All values below are estimates from a machine-learned model of what the named method would give, not calculations or measurements. Some random noise has been added.

What does ML-predicted HSE06 give for the pair binding strength (energy by which the neutral pair lies below its separate neutral constituents) of the N-on-O substitution directly beside Al at a site normally held by Hf in HfO2 (P21/c)? about 0.8 eV.
For a vacant In site with the Al-on-In substitution as its nearest neighbour in In0.5Ga0.5As, with In and Ga in alternate (001) planes (the real alloy is mostly random), the neutral-pair binding energy (positive when the pair is more stable than its separate neutral parts) expected from ML-predicted HSE06 is about 0.2 eV.
According to ML-predicted HSE06, the binding energy (cost of moving the two defects far apart, all species neutral) for Au at an interstitial site immediately neighbouring vanadium at an interstitial site in wurtzite ZnO equals about 2.3 eV.
Our ML-predicted HSE06 estimate of the pair binding strength (energy by which the neutral pair lies below its separate neutral constituents) for the Cr_Al substitutional defect with an interstitial W atom as its nearest neighbour in θ-Al2O3 is about 2.9 eV.
Checked the ML-predicted HSE06 pairwise binding energy for a defect pair in zinc-blende GaAs with the P_As substitutional defect next to a single Se atom replacing As (remark: all defects neutral) and got about 0.35 eV.
If ML-predicted HSE06 is used for P occupying one La site paired with interstitial W at nearest-neighbour distance in rhombohedral LaAlO3, the resulting pair binding strength (energy by which the neutral pair lies below its separate neutral constituents) is 5.3 eV.
The pair stabilization energy (energy saved by combining two neutral defects into a neutral complex) obtained with ML-predicted HSE06 for a pair of adjacent defects in rock-salt MgO comprising one Fe atom in an interstitial position and one B atom in place of a host Mg atom is 5.51 eV.
What does ML-predicted HSE06 give for the pairwise binding energy of a pair of adjacent defects in C comprising one C atom in an interstitial position and As on the C sublattice (remark: all defects neutral)? about 2.8 eV.
For the defect-defect binding energy for a pair of adjacent defects in InP (F-43m) comprising one C atom in place of a host P atom and S on the P sublattice (remark: all defects neutral), the ML-predicted HSE06 value is 1.4 eV.
With ML-predicted HSE06, the defect-pair binding energy (all species neutral, positive for attraction) for In substituting for Zn directly beside Zr at a site normally held by Zn in ZnSe (F-43m) is 0.85 eV.
Using ML-predicted HSE06, we find that the binding energy (neutral pair relative to its separate neutral parts, positive if bound) for substitutional Cr on the Ga site directly beside Si substituting for O in Ga2O3 is -0.4 eV.
Evaluating the pair binding energy (energy of the isolated neutral defects minus that of the neutral pair) for the first-neighbour pair formed by one Sr atom in place of a host Al atom and substitutional Br on the O site in θ-Al2O3 with ML-predicted HSE06 gives 5.5 eV.
ML-predicted HSE06 predicts the neutral-state binding energy for the nearest-neighbour configuration of the Mo-on-Ga substitution and one F atom in an interstitial position in InGaAs2 (P-4m2) to be about 1.8 eV.
The ML-predicted HSE06 prediction for the binding energy (neutral pair relative to its separate neutral parts, positive if bound) of the Sb-on-O substitution with one Sr atom in place of a host Ti atom as its nearest neighbour in anatase TiO2 is 3.62 eV.
Density functional theory with ML-predicted HSE06 puts the pair stabilization energy (energy saved by combining two neutral defects into a neutral complex) for Br on the Se sublattice in the first coordination shell of the Ni_Zn substitutional defect in ZnSe (F-43m) at about 1.1 eV.
